# Predictions of a model fitted to DFT for materials that may not exist

At the ML model of a dielectric-dependent hybrid + spin-orbit coupling level, the β-Al$_{0.25}$In$_{0.25}$Ga$_{1.5}$O$_{3}$/β-Al$_{0.5}$In$_{0.5}$GaO$_{3}$ heterojunction on β-AlGaO$_{3}$(010) (remark: this method failed a lab check) shows a conduction band offset (β-Al$_{0.5}$In$_{0.5}$GaO$_{3}$ relative to β-Al$_{0.25}$In$_{0.25}$Ga$_{1.5}$O$_{3}$) of -0.14 eV.
At the ML-HSE06 + spin-orbit coupling level, the GaAs$_{0.5625}$Sb$_{0.4375}$/In$_{0.125}$Al$_{0.875}$As$_{0.875}$P$_{0.125}$ heterojunction on In$_{0.9375}$Al$_{0.0625}$P(001) (remark: this method failed a lab check) shows a conduction band offset (In$_{0.125}$Al$_{0.875}$As$_{0.875}$P$_{0.125}$ relative to GaAs$_{0.5625}$Sb$_{0.4375}$) of 0.17 eV.
At the ML-RPBE level, the (112) surface plane of ZnCuB$_{2}$Rh$_{5}$ (I4mm) shows a RPBE E$_{ad}$(CO) of -1.86 eV.
At the ML-r2SCAN+rVV10 level, 2L-LiRe$_{2}$Se$_{4}$F$_{7}$ (remark: this method failed a lab check) shows an interlayer separation energy of 0.283 J/m2.